Estimates from a network trained on simulations for possibly hypothetical materials (not simulated directly).

ML-r²SCAN+rVV10 run on Ca2AsI (P4/mnc, no. 128) finished: mh* = 1.08 m_0
ML-r²SCAN+rVV10 run on P42/mnm CoF2 (100)/F-43m SiC (100) junction (remark: this method failed a lab check) finished: work of separation = 3.15 J/m^2
ML-r2SCAN run on K2Li2AgBr5 (Immm, no. 71), (011)-oriented surface finished: surface formation energy = 0.19 J/m^2
ML-r2SCAN run on BeTe (110) with a NbGe2 overlayer finished: interface energy E_int = 1.21 J/m^2